Surrogate-model predictions

Calculations on the Pb(001)/VN(110) (rock salt structure) interface with surrogate r2SCAN+rVV10 (remark: this method has passed no lab check, and failed one on pairs that react) yield a work of separation of 1.36 J/m2. Calculations on the Ni(001)/VSi2(0001) (C40 structure) interface with surrogate r2SCAN+rVV10 (remark: this method has passed no lab check, and failed one on pairs that react) yield a work of separation of 4.92 J/m2. Calculations on the cubic Ir(111)/tetragonal FePt(001) interface with surrogate r2SCAN+rVV10 yield a work of separation of 5.51 J/m2. Calculations on P63/mmc Sr(10-11) on P42/mnm GeO2(110) with surrogate r2SCAN+rVV10 (remark: this method failed a lab check: work of separation) yield a work of separation of 2.22 J/m2. With surrogate r2SCAN+rVV10, we obtain for the Pb(111)/W5Si3(101) (W5Si3 structure) interface (remark: this method has passed no lab check, and failed one on pairs that react) a work of separation of 1.82 J/m2. Calculations on P63/mmc SrIn2P2(0001) on P212121 ZnO2H2(001) with surrogate r2SCAN+rVV10 yield a work of separation of 1.31 J/m2. With surrogate r2SCAN+rVV10, we obtain for the hexagonal Dy(10-10)/orthorhombic ZnGeN2(010) interface (remark: this method failed a lab check: work of separation) a work of separation of 3.15 J/m2. Calculations on the orthorhombic YGe(010)/cubic PbSe(111) interface with surrogate r2SCAN+rVV10 (remark: this method failed a lab check: work of separation) yield a work of separation of 1.41 J/m2. Calculations on the hexagonal Be(10-11)/tetragonal Ga2AsP(112) [zincblende (110)] interface with surrogate r2SCAN+rVV10 (remark: this method failed a lab check: work of separation) yield a work of separation of 1.41 J/m2. With surrogate r2SCAN+rVV10, we obtain for the hexagonal Tm(10-11)/hexagonal Mg(10-10) interface a work of separation of 1.89 J/m2. With surrogate r2SCAN+rVV10, we obtain for the cubic ThTe(111)/hexagonal Pd2Si(0001) interface a work of separation of 3.03 J/m2. Calculations on the cubic CoGa(110)/cubic LuMg(110) interface with surrogate r2SCAN+rVV10 yield a work of separation of 2.94 J/m2. With surrogate r2SCAN+rVV10, we obtain for Fm-3m Au(111) on Cmc21 Rb2S3(010) (remark: this method failed a lab check: work of separation) a work of separation of 0.73 J/m2. With surrogate r2SCAN+rVV10, we obtain for I-43d Y2C3(100) on Cmcm ZrGe2(010) a work of separation of 2.26 J/m2. Calculations on the rhombohedral LaAlO3(01-12)/rhombohedral La4Ti3O12(10-14) interface with surrogate r2SCAN+rVV10 yield a work of separation of 2.36 J/m2. Calculations on the cubic HfIr3(110)/tetragonal Ta3B2(100) interface with surrogate r2SCAN+rVV10 yield a work of separation of 6.51 J/m2.